As2LiNaSrZn [P3m1]
functional: ML-r2SCAN+rVV10
hole effective mass mh*: 0.42 m_e

CrHfO6Sb [Pnc2]
functional: ML-r2SCAN+U
hole effective mass mh*: 8.2 m_e

Cs3Sb4Au3Se9 [I-42m]
functional: ML-r2SCAN+rVV10
hole effective mass mh*: 1.45 m_e

Ac6Cu2Mo4O18Pd [P-31m]
functional: ML-r²SCAN
hole effective mass mh*: 2.79 m_e